Rough figures, taken from calculations and perturbed at random

When a carbon-for-nitrogen substitution in wurtzite aluminum nitride is calculated with approximate HSE06 (remark: C_N(+5) may not be converged; C_N(+4) may not be converged), the (5+/4+) defect level above the top of the valence band is 0.51 eV.

We ran approximate HSE06 on the vacancy-hydrogen pair (V_{O}–H_{i}) in orthorhombic Si2N2O (disilicon dinitride oxide) in Cmc2_1, no. 36 and found that its (1−/2−) defect level above the top of the valence band is 6.52 eV.